These calculated values have been blurred a little, so none is exact.

Applied to sample 10 of silicon contacted by amorphous Ti0.50Si0.50 with the Si atom at site 1 of plane 1 (adjacent to 1 Ti and 4 Si) replaced by B, approximate HSE06+SOC gives the change in n-type Schottky barrier height as about 0.37 eV.
For the Sb-for-Si substitution in layer 5 of a-Ti0.50(Si,Ge)0.50/Si0.5Ge0.5 interface sample 16 (site 1, NN: 3 Ge + 1 Si), the change in n-type Schottky barrier height at the approximate r²SCAN (VASP, relaxed, spin orbit: False) level of theory is about -0.97 eV.
In the approximate HSE06+SOC description of In for Ge in plane 1 (site 4, with 3 Ti and 3 Si as neighbours) at a contact of amorphous Ti0.50(Si,Ge)0.50 on Si0.5Ge0.5, wide sample 4, the change in n-type Schottky barrier height is about 0.00 eV.
If you need the change in n-type Schottky barrier height for the As-for-Si substitution in layer 3 of a-Ti0.50(Si,Ge)0.50/Si0.5Ge0.5 interface sample 12 (site 2, NN: 2 Ge + 2 Si), approximate HSE06 (VASP, unrelaxed) gives about -1.03 eV.
The approximate HSE06+SOC number for the change in n-type Schottky barrier height of the As dopant occupying void site 1, surrounded by 4 Ti, 2 Ge and 1 Si atoms, in the film of amorphous-Ti0.62(Si,Ge)0.38-on-Si0.5Ge0.5 contact sample 4 is about 0.1 eV.
If you need the change in n-type Schottky barrier height for In substituting for Si in plane 4 (site 4, 4 Si neighbors) at the a-Ti0.50Si0.50/Si interface, sample 3, approximate r²SCAN (VASP, relaxed, spin orbit: False) gives 0.7 eV.
Property: change in n-type Schottky barrier height; system: P substituting for Ge in the amorphous Ti0.62(Si,Ge)0.38 contact film on Si0.5Ge0.5 (site 9, 9 Ti neighbors, sample 1); approximate HSE06+SOC value: about -0.10 eV.
The approximate r²SCAN (Ansatz, unrelaxed) value of the change in n-type Schottky barrier height for sample 11 of silicon contacted by amorphous Ti0.50Si0.50 with the Si atom at site 1 of plane 1 (adjacent to 3 Ti and 3 Si) replaced by Sn is 0.07 eV.
The approximate HSE06+SOC change in n-type Schottky barrier height for the B-for-Si substitution in layer 3 of a-Ti0.62(Si,Ge)0.38/Si0.5Ge0.5 interface sample 1 (site 2, NN: 2 Ge + 2 Si) is about 0.5 eV.
